Estimated by a model fitted to DFT

surrogate HSE gives a substitutional manganese impurity at the hafnium site neighboring a substitutional silicon impurity at the hafnium site (MnHf–SiHf) in monoclinic HfO₂ (space group P2₁/c, no. 14) (remark: shallow levels aren't counted) a transition level below conduction band (-1/-2) of 2.9 eV.
surrogate HSE predicts that a substitutional magnesium impurity at the tin site neighboring a substitutional tantalum impurity at the tin site (MgSn–TaSn) in rutile SnO₂ (remark: shallow levels aren't counted) has a transition level below conduction band (0/-1) of 2 eV.